compound  symmetry  system  theory  remark  result
NdGa2(0001) on a RbDyS2(10-11) substrate  -  -  ML-r2SCAN+rVV10  this method failed a lab check  work of separation (WoS) 0.99 J/m²
Nd2CuO4  #139  -  ML-r2SCAN and HSE06  -  electronic contribution to the dielectric constant 4.74
MnCoOTe  #35  -  ML-DFT (r2SCAN)  without LO-TO splitting  ω_max(Γ) 501 cm-1
Cu2MgSiTe3S  Cm  P on Si's site  ML-hybrid DFT (HSE06)  further charges may be stable  (0/+1) level relative to the valence band maximum 0.80 eV